Predictions of a model fitted to DFT for possibly hypothetical materials (not calculations).

## cubic CsBr(110) on top of rhombohedral LiCoO2(0001)
ML-r2SCAN+rVV10 results
remark: this method failed a lab check
work of separation per unit area: 0.6 J m-2